Surrogate-model predictions for possibly hypothetical materials (not calculations).

ML-DFT (r2SCAN) run on Ba3Bi2F12 (Pnnm) finished: speed of sound (transverse waves) = 1.89 km/s
ML-DFT (r2SCAN) run on Sr8Ge7PdPt8 (Pmn21) finished: speed of sound (transverse waves) = 1.88 km/s